Rough figures, taken from calculations and perturbed at random.

Result for Cr migration by the vacancy mechanism in Al (Fm-3m, fcc, on Al's site, paired with a vacancy of Al) (remark: The lowest form has the vacancy as far from the guest as the definition allows, so they may repel, and be kept together only by the definition), approximate r2SCAN meta-GGA level, solute-vacancy binding energy (positive = attractive): 0.09 eV.
Approximate r2SCAN meta-GGA predicts the solute-vacancy binding energy (positive = attractive) for diffusion of Ag-site Nb via Ag vacancies in silver (Ag) to be 0.0 eV.
Going by approximate r2SCAN meta-GGA, the solute-vacancy binding energy (positive = attractive) for diffusion of Au-site In via Au vacancies in gold (Au) should be about 0.1 eV.
If approximate r2SCAN meta-GGA is used for diffusion of Au-site Mn via Au vacancies in gold (Au), the resulting solute-vacancy binding energy (positive = attractive) is 0.07 eV.
With the approximate r2SCAN meta-GGA functional, the solute-vacancy binding energy (positive = attractive) for diffusion of Mo-site In via Mo vacancies in molybdenum (Mo) works out to about 0.59 eV.
